| crystal | space group | case | theory | remark | result |
|---|---|---|---|---|---|
| KNaS₃ | Cmc2₁, #36 | (113)-oriented surface | ML-r²SCAN | - | valence band maximum below the vacuum level 4.06 eV |
| BiO₈Sb₂Y | P2/c, #13 | at 300 K | ML-r²SCAN | - | κ_lat without phonon-isotope scattering 4.6 W m-1 K-1 |
| SrZrV2O8 | I-4m2 | V on Zr's site | ML-r²SCAN with HSE06 band edges | further charges may be stable | transition level ε(0/1+) measured from the VBM 1.52 eV |
| C₃O₂₄Ta₃Y₇ | Pc, #7 | - | ML-HSE06 | - | predicted VBM–CBM gap 5.30 eV |
| melt-quenched amorphous 89SnO₂·11SiO₂ | - | - | ML-r²SCAN+rVV10 | a learned potential made the glass | E-modulus 118 GPa |
| K2Li2CeSe4 | C2/m | - | ML-r²SCAN+rVV10 | - | effective mass (holes) 1.98 m₀ |
| Ba₆K₂O₁₄TeTi₂ | P2₁, #4 | - | ML-r²SCAN | - | ε_inf 3.55 |
| amorphous Zr45Ga33Sn22 oxide | - | - | ML-r²SCAN | a learned potential made the glass | total dielectric constant (electronic + ionic) 17.0 |
| IO₆PbRb | P6₃22, #182 | - | ML-r²SCAN | - | effective mass (holes) 9.4 m₀ |
| K₄PaS₄Se₄SrTa | R3̄m, #166 | - | ML-r²SCAN+rVV10 | - | predicted VBM–CBM gap 1.37 eV |
| CoGa₃Hf₂ | Cm, #8 | - | ML-r²SCAN | - | predicted VBM–CBM gap 0.00 eV |
| film of hexagonal silicon nitride (112̄0) on titanium dioxide (100) [P4₂/mnm] | - | - | ML-r²SCAN+rVV10 with HSE06 band edges | - | barrier height for holes going from the film to the substrate 0.77 eV |
| amorphous Si95Nb5 oxide | - | - | ML-HSE06 | a learned potential made the glass | predicted gap with tail states 5.74 eV |
| BCsNa₂S₂Se | Pmmn, #59 | - | ML-r²SCAN+rVV10 | - | low-frequency dielectric constant 7.0 |
| melt-quenched amorphous Ta₆₃Zr₃₂N₅ | - | - | ML-r²SCAN | a learned potential made the glass | volumetric mass density 12.40 g/cm³ |
| Al₄S₇Sn | I4/m, #87 | - | ML-r²SCAN+rVV10 | - | bulk elastic modulus 29.3 GPa |
| GaAs0.0625P0.9375/Zn0.9375Mg0.0625Se on GaAs(001) | - | - | ML-HSE06 with spin–orbit coupling | this method failed a lab check | barrier height for holes going from the first layer to the second layer 0.65 eV |
| Pnma CuSbS2(001) on Fm-3m Cs2ZrCl6(111) | - | - | ML-r²SCAN+rVV10 with HSE06 band edges | - | barrier height for holes going from the film to the substrate 2.49 eV |
| Zn₀.₃₇₅Cd₀.₃₇₅Mg₀.₂₅Se/gallium arsenide grown on GaAs₀.₁₈₇₅Sb₀.₈₁₂₅(001) | - | - | ML-HSE06 with spin–orbit coupling | this method failed a lab check | barrier height for electrons going from the first layer to the second layer -0.32 eV |
| Bi₃S₁₂Tl₅ | C2/m, #12 | sulfur-on-thallium antisite defect, in the growth that favours it most | ML-r²SCAN with HSE06 band edges | further charges may be stable | E_form (EF at midgap) 0.75 eV |
| Al₂CrW | P4mm, #99 | (113)-oriented surface | ML-r²SCAN | - | workfunction 4.31 eV |
| KY2RbO4 | P-3m1 | temperature: 300 | ML-r²SCAN | - | isotope-pure κph at room temperature, averaged over directions (BTE, r2SCAN) 7.1 W m-1 K-1 |
| CoGe₂MnO₆ | C2/c, #15 | - | ML-r²SCAN+U | - | effective mass (holes) 6.9 m₀ |
| film of aluminum niobate (001) on magnesium titanate (0001), fit 2 | - | - | ML-r²SCAN+rVV10 with HSE06 band edges | - | barrier height for holes going from the film to the substrate -0.73 eV |